Machine-learning estimates, not calculations

- 4H-silicon carbide, complex of tin at the silicon position and an interstitial cobalt atom: ML-hybrid DFT (HSE06) (remark: shallow levels aren't counted) (+/0) CTL above the VBM 2.42 eV
- c-boron nitride, complex of an interstitial copper atom and an interstitial hydrogen atom: surrogate hybrid DFT (HSE06) (remark: shallow levels aren't counted) (2+/0) CTL above the VBM 2.82 eV